Machine-learning estimates, not calculations

With ML-r2SCAN+rVV10, we obtain for orthorhombic RuB2(001) grown on rhombohedral RbLuO2(0001) (remark: this method failed a lab check: work of separation) a work of interfacial separation of 0.47 J/m².